Estimates from a network trained on simulations for possibly hypothetical materials (not first-principles results).

Task: estimate the ML-r2SCAN result for a monoclinic Al2Pt3Pd2(2 0 -1) slab in C2/m.
Answer: surface energy per unit area 1.69 J m-2

Q: What does ML-r2SCAN give for the (310) surface of Zr2Cu2Al in P4/mbm?
A: The surface energy per unit area is 1.91 J m-2.